Learned estimates of DFT results (not first-principles results).

According to ML-r²SCAN+U, orthorhombic ZnNiCl₄ in Cmmm, no. 65 (T = 300 K) has a percentage contribution of tunneling to thermal conductivity of 3.8.
At the ML-DFT-r2SCAN level, BaMg2(PO4)2 in R-3 (at 300 K) shows a percentage contribution of tunneling to thermal conductivity of 6.9.
According to ML-DFT-r2SCAN, Ca10(PO4)6W in P-3 (at 300 K) has a percentage contribution of tunneling to thermal conductivity of 46.1.
At the ML-r²SCAN+U level, triclinic CaU₃O₁₀ in P-1, no. 2 (T = 300 K) shows a percentage contribution of tunneling to thermal conductivity of 17.8.